Rough figures, taken from calculations and perturbed at random.

The value we adopt for the approximate hybrid DFT (HSE06) complex binding energy (positive means attraction) for E$_{F}$ at midgap of a Mg–Y defect pair ($\mathrm{Mg_{Hf}}$–$\mathrm{Y_{Hf}}$) in HfO$_{2}$ (Pca2$_{1}$) is about -0.6 eV.
Next is an Al–Si defect pair ($\mathrm{Al_{Zr}}$–$\mathrm{Si_{Hf}}$) in HfZrO$_{4}$ (Pc, alloy with ordered site occupancy) (remark: some electrons of Al_Zr–Si_Hf(-3) may be the host's own; some electrons of Si_Hf(-2) may be the host's own), where approximate PBE0 puts the complex binding energy (positive means attraction) for $\mathrm{Al_{Zr}}$′ + $\mathrm{Si_{Hf}}$′′ -> ($\mathrm{Al_{Zr}}$-$\mathrm{Si_{Hf}}$)′′′ at 0.0 eV.
The approximate hybrid DFT (HSE06) prediction for the complex binding energy (positive means attraction) for $\mathrm{C_{O}}^{••}$ + $\mathrm{Zr_{In}}^{•}$ + 3 e⁻ -> ($\mathrm{C_{O}}$-$\mathrm{Zr_{In}}$)$^{×}$ of a C–Zr defect pair ($\mathrm{C_{O}}$–$\mathrm{Zr_{In}}$) in bixbyite In$_{2}$O$_{3}$ is about -0.3 eV.
For a W–Y defect pair ($\mathrm{W_{Hf}}$–$\mathrm{Y_{Zr}}$) in HfZrO$_{4}$ (Pc, alloy with ordered site occupancy), we find the approximate DFT (r2SCAN) complex binding energy (positive means attraction) for $\mathrm{W_{Hf}}^{••}$ + $\mathrm{Y_{Zr}}$′ -> ($\mathrm{W_{Hf}}$-$\mathrm{Y_{Zr}}$)$^{•}$ to be about 0.5 eV.
The approximate hybrid DFT (HSE06) result for the complex binding energy (positive means attraction) for E$_{F}$ at midgap of a B–Fe defect pair ($\mathrm{B_{Si}}$–$\mathrm{Fe_{i}}$) in Si-I is about 0.87 eV.
The complex binding energy (positive means attraction) for $\mathrm{S_{O}}^{••}$ + $\mathrm{Sn_{Hf}}^{×}$ -> ($\mathrm{S_{O}}$-$\mathrm{Sn_{Hf}}$)$^{••}$ for S on O's site next to Sn on Hf's site in monoclinic HfO2 (P21/c) (remark: a level of S_O–Sn_Hf may be missing), according to approximate hybrid DFT (HSE06), is about 0.42 eV.
Here the complex binding energy (positive means attraction) for $\mathrm{V_{O}}^{×}$ + $\mathrm{H_{i}}$′ -> ($\mathrm{V_{O}}$-$\mathrm{H_{i}}$)′ for a vacancy–H defect pair ($\mathrm{V_{O}}$–$\mathrm{H_{i}}$) in HfSiO$_{4}$ (I4$_{1}$/amd) is given by approximate DFT (r2SCAN) as about 0.68 eV.
